1. silicon magnesium tantalum oxide glass (Si0.49Mg0.48Ta0.03O1.535): ML-r2SCAN meta-GGA (remark: a learned potential made the glass) estimated gap with tail states 4.28 eV